Machine-learning estimates, not calculations

ML-r2SCAN+rVV10 gives hexagonal GaN(11-20) with a Hf(10-10) overlayer (remark: this method failed a lab check: work of separation) an ideal work of separation of 3.29 J m⁻².
ML-r2SCAN+rVV10 gives TiSe(10-10) with a Pd2Ge(10-10) overlayer an ideal work of separation of 1.97 J m⁻².